Estimated by a model fitted to DFT

Compound  Space group  System  Functional  Result
zinc-blende indium monophosphide  F4̄3m  F–Y defect pair (F_P–Y_In)  estimated HSE06  complex binding energy ((F_P-Y_In)• from F_P• + Y_In×, isolated defects minus complex) 0.68 eV
elemental silicon-I  -  F–Na defect pair (Fᵢ–Naᵢ)  ML-HSE06  complex binding energy ((Fᵢ-Naᵢ)× from Fᵢ′ + Naᵢ•, isolated defects minus complex) 0.82 eV
zinc-blende gallium monoarsenide  F4̄3m  Fe–Zn defect pair (Fe_Ga–Zn_Ga)  ML-predicted HSE06  complex binding energy (EF at the VBM, isolated defects minus complex) 0.17 eV
2H-WS2  P63/mmc  In on W's site next to interstitial Na  ML-HSE06  complex binding energy (neutral defects, isolated defects minus complex) 1.88 eV